Output of a DFT surrogate for materials that may not exist.

ML-r2SCAN on a learned potential's paths predicts that Zn diffusing interstitially in Zn3NiLa3 [Cmcm] (path: the easiest) has a diffusion barrier of 0.27 eV. ML-HSE06 on a learned potential's paths gives Cu migration by the vacancy mechanism in Cu2Sn [Fm-3m] (charge: 2, path: the easiest) a diffusion barrier of 0.58 eV.